Compound, Symmetry, Theory, low-frequency dielectric constant
CaLa2Ta2N6, "I4/mmm, No. 139", ML-DFT (r2SCAN), 73
SrTi4O9, "Pmmn, No. 59", ML-DFT (r2SCAN), 32.9
In8Bi4As3P9, "P-1, No. 2", ML-r2SCANh, 24.0
MgBr2·6H2O, "C2/m, No. 12", ML-hybrid DFT (HSE06), 5.92
SrZrN2, R-3m, ML-DFT (r2SCAN), 149
Cu3NbSe4, P-43m, ML-DFT (r2SCAN), 7.3
La2CrO6, "P212121, No. 19", ML-hybrid DFT (HSE06), 17.6
Ca5Mo4Re2O24, "C2/c, No. 15", ML-DFT (r2SCAN), 9.3
K2CdSiS4, Pmn21, ML-DFT (r2SCAN), 7.9
Tl6Hf2O7, "P21/c, No. 14", ML-DFT (r2SCAN), 21.6
Na2Sn4Se6O3, "P1, No. 1", ML-hybrid DFT (HSE06), 9.8
PNH3F5, "P21/c, No. 14", ML-r2SCAN+rVV10, 4.13
Na2Nd2PtO6, "C2, No. 5", ML-DFT (r2SCAN), 13.5
NiSeSO7, "P21, No. 4", ML-PBEsol+U, 6.48
SrCuSeF, "P4/nmm, No. 129", ML-r2SCANh, 11.8
Ca2RhF8, "C2/m, No. 12", ML-DFT (r2SCAN), 6.54
La2AlMoO6, "P21/c, No. 14", ML-r2SCAN+U and HSE06, 22.0
Cd5(BO3)3F, "Cm, No. 8", ML-DFT (r2SCAN), 11.3
K2Na3Be2Sb3F18, P-1, ML-DFT (r2SCAN), 7.5
Zn4BeS5, "I-4, No. 82", ML-DFT (r2SCAN), 8.5
Mg2GeS4, "Pnma, No. 62", ML-DFT (r2SCAN), 9.2
Ce7Sc8O26, "P1, No. 1", "ML-r2SCAN+U, with HSE06's ε∞", 27.4
Ba2HoCl7, "P21/c, No. 14", ML-r2SCAN and r2SCAN+rVV10, 8.7
MnBeIn4As2P6, "P212121, No. 19", ML-r2SCANh, 13.1
GaFeTeS6, "P1, No. 1", ML-r2SCAN+U and HSE06, 12.4
NaMo2SbO8, "C2/c, No. 15", ML-DFT (r2SCAN), 16.0
NaVO2(TeO3), "P212121, No. 19", ML-DFT (r2SCAN), 15.2
Pu2Mg2NiGeO10, "C2/m, No. 12", ML-r2SCAN and HSE06, 14.1
TlAuF6, P312, ML-DFT (r2SCAN), 7.0
RbLaW2O8, C2/c, ML-r2SCAN and HSE06, 12.9
CaBe(CN2)2, "I4/mcm, No. 140", ML-r2SCANh, 8.9
C7H13NO4, "Pc, No. 7", ML-DFT (r2SCAN), 3.91